Within ML-r2SCAN+rVV10, KAgTeBr6 (space group P312) is found to have an average electron effective mass of 1.36 mₑ.
B on Al's site in Al4B6O15 (space group P21) (in the growth that favours it most) was studied in ML-r2SCAN+rVV10 with HSE06 band edges (remark: further charges may be stable), where its energy of defect formation with the Fermi level at the gap centre equals 1.93 eV.
Within ML-r2SCAN+rVV10, titanium iridium tin telluride (Ti2Ir2SnTe) (space group P-4m2) is found to have a predicted band gap E_g of 0.91 eV.
Within ML-r2SCAN+rVV10, the Si-terminated X1 oxyorthosilicate-type La2SiO5(010)/Mo(110) interface (remark: this method failed a lab check) is found to have a separation work of 1.30 J m-2.